ML estimates for known or invented materials (not simulated directly)

Q: What does ML-r²SCAN with HSE06 band edges give for N on C's site in CaB2C2 [Cmce] (remark: further charges may be stable)?
A: The (+1/0) level relative to the valence band maximum is 1.08 eV.

Task: estimate the ML-r²SCAN with HSE06's shift result for non-crystalline Te0.77As0.13Ge0.1 (remark: a learned potential made the glass; this method failed a lab check).
Answer: predicted Tauc optical gap 0.62 eV